Surrogate-model predictions for known or invented materials (not calculations)

* Fe2Au3Bi5 (space group Cmc21): ML-r2SCAN estimated band gap 0.0 eV
* RbBF4 (space group Pnma): ML-r2SCAN estimated band gap 7.7 eV
* ZnSn2HgAs3P (space group I-4): ML-r2SCAN estimated band gap 0.0 eV
* In3CuPd2F14 (space group P-31m): ML-r2SCAN+rVV10 estimated band gap 0.0 eV
* Y2Mg4C3Se (space group P63/mmc): ML-r2SCAN estimated band gap 0.5 eV
* RbNdTe2 (space group R-3m): ML-r2SCAN+rVV10 (remark: 4f levels left out) estimated band gap 1.6 eV
* C5H5CoP2S2 (space group P21/c): ML-r2SCAN+rVV10 estimated band gap 1.5 eV
* BaCu2SnGe (space group I4mm): ML-r2SCAN estimated band gap 0.0 eV
* LiY2Hf7N10 (space group R-3m): ML-r2SCAN estimated band gap 0.0 eV
* SrPd3 (space group Pmmm): ML-r2SCAN estimated band gap 0.0 eV
* Sr2PtZrO6 (space group Fm-3m): ML-r2SCAN estimated band gap 2.3 eV
* AgAlSiSe4 (space group I-4): ML-r2SCAN+rVV10 estimated band gap 2.6 eV
* ScTiN2 (space group I41/amd): ML-r2SCAN estimated band gap 0.0 eV
* Rh2PdGa3 (space group P4/mmm): ML-r2SCAN estimated band gap 0.0 eV
* KNaMnP2O7 (space group P21/c): ML-r2SCAN+U estimated band gap 4.3 eV
* FeCo2BiO6 (space group P21/c): ML-r2SCAN+U estimated band gap 1.3 eV